None of the values below was calculated or measured; each is a machine-learned estimate of what the named method would yield. Some random noise has been added.

For reference, the ML-estimated DFT-HSE06 binding energy (positive if they attract) (between neutral defects) for a lithium–tantalum defect pair (Li_i–Ta_i) in gallium monophosphide (GaP) is 0.4 eV.
For cadmium incorporated on the scandium sublattice adjacent to a chromium interstitial in cubic Sc2O3, ML-estimated DFT-HSE06 gives the complex binding energy (energy released on pairing) for neutral defects as 4.5 eV.
The table lists the ML-estimated DFT-HSE06 binding energy (positive if they attract) (between neutral defects) for a C-on-O substitution paired with a N-on-O substitution (C(O)–N(O)) in θ-Al₂O₃ (C2/m) as 1.2 eV.
ML-estimated DFT-HSE06 binding energy (positive if they attract) (between neutral defects) for Ag on C's site next to Ge on C's site in C (Fd-3m): -0.8 eV.
ML-estimated DFT-HSE06 | a pair of adjacent defects in MoTe₂ monolayer comprising an added S atom on top of the layer and F occupying one Mo site | defect-pair binding energy (all species neutral, positive for attraction) | 2.32 eV
System: strontium incorporated on the gallium sublattice paired with palladium in an interstitial position in GaSb-I; functional: ML-estimated DFT-HSE06; binding energy (positive if they attract) (between neutral defects): 1.7 eV.
Note on the boron-sulfur pair (B_Ga–Sᵢ) in Ga1 Sb1: binding energy (neutral defects, positive = bound) with ML-estimated DFT-HSE06 is about 1.0 eV.
In the ML-estimated DFT-HSE06 description of the tellurium-gold pair (Te_O–Au_Si) in zircon-type HfSiO4, the E_bind for neutral defects (positive means attraction) is about 4.21 eV.
Density functional theory with ML-estimated DFT-HSE06 puts the binding energy (positive if they attract) (between neutral defects) for a Nb interstitial defect adjacent to a native O interstitial in A-La<sub>2</sub>O<sub>3</sub> at 4.1 eV.
The ML-estimated DFT-HSE06 pair binding energy for neutral pair from neutral constituents (> 0 is attractive) for a pair made of a silicon substitutional on oxygen and an iron substitutional on titanium in rutile TiO2 is 1.1 eV.
The ML-estimated DFT-HSE06 data give the pair binding energy (energy of the isolated neutral defects minus that of the neutral pair) for the nearest-neighbour configuration of an extra Sc atom on the monolayer and one Co atom adsorbed on the sheet in MoS₂ monolayer as 2.8 eV.
The ML-estimated DFT-HSE06 binding energy (neutral defects, positive if bound) for a complex of an In-site vacancy and Ca replacing In in CuAu-I ordered As2GaIn (ordered alloy) is 0.71 eV.
The ML-estimated DFT-HSE06 result for the binding energy E_b (neutral pair from neutral constituents, energy cost of separating the pair) of a nearest-neighbor Si_S–Br_S pair in zinc-blende ZnS is about 2.4 eV.
If you need the binding energy (positive if they attract) (between neutral defects) for a substitutional Al impurity at the Ga site neighboring a substitutional Cr impurity at the Ga site in GaP, ML-estimated DFT-HSE06 gives about 0.5 eV.
